Estimates for ideal, clean interfaces

When the TaS2(0001)/Ta2Ni(110) interface is calculated with ML-estimated r2SCAN+rVV10, the work of separation is 3.07 J m⁻².

When Fm-3m LaMg3(111) on R3m MoS2(0001) is calculated with ML-estimated r2SCAN+rVV10 (remark: this method failed a lab check: work of separation), the work of separation is 1.14 J m⁻².